Values estimated by a neural network for materials that may not exist (not simulated directly)

We ran ML-DFT-r2SCAN on amorphous Sr44La30S26 oxynitride with 20% N (remark: a learned potential made the glass) and found that its predicted gap with tail states is 2.7 eV.